Machine-learning estimates, not calculations

We ran ML-estimated HSE06 hybrid DFT on a defect pair of Fe replacing Al and Zr replacing Al in aluminum nitride (AlN) and found that its binding energy (positive if they attract) (Fermi level at the valence band's top) is -0.32 eV.
We ran surrogate HSE06 hybrid DFT on a defect pair of Ti replacing Ga and a F interstitial defect in gallium nitride (GaN) (remark: shallow levels aren't counted) and found that its transition level above valence band (+1/0) is 0.25 eV.
We ran ML-predicted HSE06 hybrid DFT on a defect pair of Ca replacing Si and a Si monovacancy in beta-silicon nitride (remark: shallow levels aren't counted) and found that its transition level above valence band (-1/-2) is 2.03 eV.
When a defect pair of Al replacing In and Fe replacing In in c-indium oxide is calculated with ML-HSE06 hybrid DFT, the binding energy (positive if they attract) (Al_In(+1) + Fe_In(+1) → Al_In–Fe_In(+2)) is -0.02 eV.